Estimates, from a fitted model

Chapter 3 focuses on RbLaSiS4, with an ML-estimated thermal conductivity of 1.08 W/(m K).
Chapter 3 focuses on Li0.6K0.4InSe2 (space group Pna21), with an ML-estimated thermal conductivity of 1.05 W/(m K).
Chapter 3 focuses on Cs4Mg2Ba3H14, with an ML-estimated thermal conductivity of 2.47 W/(m K).
Chapter 3 focuses on CaInH5SeO8, with an ML-estimated thermal conductivity of 1.17 W/(m K).
Chapter 3 focuses on BaCuSb, with an ML-estimated thermal conductivity of 4.58 W/(m K).
Chapter 3 focuses on MgSnAs2, with an ML-estimated thermal conductivity of 13.7 W/(m K).
Chapter 3 focuses on Rb4Zr3S15, with an ML-estimated thermal conductivity of 1.03 W/(m K).
Chapter 3 focuses on SrGa2S4, with an ML-estimated thermal conductivity of 1.06 W/(m K).